# A fitted model's guesses for materials that may not exist

Within ML-r2SCAN, Si3ThO8 (P42/mnm) is found to have a n_max − n_min of 0.032.
In2GaVO6 (R3) was studied in ML-r2SCAN+U and HSE06, where its n_max − n_min equals 0.077.